Estimates, from a fitted model

Columns: ML-estimated volume per atom [Å³ per atom]; ML-estimated isotropic shear modulus [GPa]
Be2GeH6Li4S2: 11.49, 22.7
Ag$_3$AlTe$_3$: 27.3, 12.0
RbCe5B2Cl10: 27.1, 14.2
CsMn6As7O24: 13.77, 36.9
BaO5PdYb2: 13.53, 57
CuCeSb: 24.2, 38.5
BaEr2PbO5: 15.70, 59
Cs10TiN4F6: 28.1, 8.4
Ho$_4$Sm$_7$B: 30.4, 21.2
Mn(BMo)2: 10.63, 179
Rh$_{38}$Eu$_9$: 16.97, 70
ScGaAu2: 17.27, 24.3
Ta$_2$La$_2$O$_9$: 13.60, 66
Li$_3$K$_2$SiP$_3$: 20.4, 24.1
Ga2P4Te6NO14: 17.70, 19.2
RhHg$_2$V$_2$LaO$_9$: 13.34, 38.2